Machine-learning estimates for possibly hypothetical materials (not first-principles results).

At the ML-r²SCAN+rVV10 level, a CuScO<sub>2</sub>(11-20) (P6<sub>3</sub>/mmc)/Si(110) (Fd-3m) junction, fit 2 (remark: this method failed a lab check) shows an interfacial work of separation of 1.67 J/m².
At the ML-HSE06 + SOC level, the Hg<sub>0.0625</sub>Zn<sub>0.375</sub>Cd<sub>0.5625</sub>S<sub>0.1875</sub>Se<sub>0.8125</sub>–AlAs<sub>0.5625</sub>Sb<sub>0.4375</sub> heterointerface on InP(001) (remark: this method failed a lab check) shows a conduction band lineup (second layer measured from the first layer) of 0.92 eV.
According to ML-HSE06, cubic Ir<sub>3</sub>Ag<sub>2</sub>O<sub>9</sub> (I23) has a predicted band gap E<sub>g</sub> of 0.00 eV.
At the ML-r2SCAN level, orthorhombic Mg(BF<sub>4</sub>)<sub>2</sub> (magnesium tetrafluoroborate) (Pmna) (remark: without LO-TO splitting) shows a highest phonon wavenumber at q = 0 (without LO–TO splitting) of 1230 cm-1.
According to ML-r²SCAN+rVV10, Fm-3m RbCl(100) on P-1 Ca2V2O7(001) (remark: this method failed a lab check) has an interfacial work of separation of 0.44 J/m².
According to ML-r2SCAN, AlCu2GeTeSe3 (P-3m1) has a compression modulus of 40.1 GPa.
According to ML-r2SCAN, NaMg5In3SeS9 (R-3) has a r2SCAN electronic dielectric constant of 5.54.
At the ML-r²SCAN+rVV10 with HSE06 band edges level, substitutional Br on the Se site in orthorhombic GeBiSe (Pnna) (in the growth regime where the defect forms most readily) (remark: further charges may be stable) shows a defect formation enthalpy with the Fermi energy at midgap of 0.57 eV.
According to ML-r²SCAN+rVV10, triclinic In<sub>6</sub>Tl<sub>4</sub>Cs<sub>2</sub>I<sub>9</sub>Br<sub>3</sub> (P-1) has a shear modulus of elasticity of 5.8 GPa.
At the ML-r2SCAN level, monoclinic Sm<sub>2</sub>SCl<sub>4</sub> (C2/c) shows a r2SCAN electronic dielectric constant of 4.29.
According to ML-HSE06 + SOC, Al0.5625Ga0.4375N/In0.25Al0.75N on AlN(0001) (remark: this method failed a lab check) has a valence band lineup (first layer measured from the second layer) of -0.36 eV.
At the ML-r²SCAN and HSE06 level, monoclinic Ga<sub>3</sub>Cs<sub>3</sub>Te<sub>2</sub>S<sub>4</sub> (C2/c) shows a high-frequency relative permittivity of 4.17.
At the ML-r²SCAN+rVV10 level, a-Si<sub>0.73</sub>Al<sub>0.12</sub>Zr<sub>0.1</sub>Ca<sub>0.05</sub>O<sub>1.19</sub>N<sub>0.46</sub> (remark: a learned potential made the glass) shows a mass density of 2.93 g cm⁻³.
According to ML-r2SCAN, orthorhombic Co<sub>5</sub>Nb<sub>2</sub>Ti<sub>4</sub> (Ibam) has a compression modulus of 169 GPa.
According to ML-r²SCAN+rVV10, Pnma PdSi(101) on P42/nmc HfO2(100) (remark: this method failed a lab check) has an interfacial work of separation of 1.26 J/m².
According to ML-r²SCAN+rVV10, triclinic C<sub>13</sub>At<sub>19</sub>N<sub>3</sub>S<sub>2</sub> (P-1) has an effective mass (holes) of 1.47 m0.
At the ML-HSE06 level, orthorhombic Mn<sub>2</sub>SrAs<sub>2</sub> (P2<sub>1</sub>2<sub>1</sub>2<sub>1</sub>) shows a high-frequency relative permittivity of 9.5.
According to ML-r²SCAN with hybrid band edges, amorphous B0.7La0.3O1.5 on Si (remark: a learned potential made the glass; this method failed a lab check) has a conduction-band offset ΔE<sub>c</sub> (insulator relative to the semiconductor) of 2.73 eV.
According to ML-r2SCAN, the (001) surface of TaPd8Al2 (Immm) has an E<sub>vac</sub> − E<sub>F</sub> of 4.65 eV.
According to ML-r²SCAN+rVV10, a-Al<sub>0.65</sub>Zr<sub>0.35</sub>O<sub>0.79</sub>N<sub>0.59</sub> (remark: a learned potential made the glass) has a mass density of 4.13 g cm⁻³.
At the ML-r²SCAN, quasi-harmonic to first order level, tetragonal Ga<sub>2</sub>Si<sub>6</sub>Pd<sub>3</sub>Au<sub>3</sub> (P4/m) shows a r2SCAN-calculated average linear thermal expansivity at T = 300 K of 12.5 10⁻⁶/K.
According to ML-r2SCAN, the FeZr/amorphous Al<sub>2</sub>O<sub>3</sub> interface (remark: a learned potential made the glass) has a work of separation with slabs frozen at the interface geometry of 3.03 J/m².
According to ML-HSE06, an interstitial Cu atom in orthorhombic Au<sub>2</sub>O<sub>7</sub>Se<sub>2</sub> (Pba2) (remark: further charges may be stable) has a donor level (+1/0) above E<sub>v</sub> of 2.33 eV.
According to ML-BEEF-vdW, on RPBE's structures, the (010) facet of orthorhombic Pt<sub>4</sub>Zr<sub>3</sub>Li (Cmmm) has an energy of adsorption E<sub>ad</sub> of nitrogen at the BEEF-vdW level of -0.52 eV.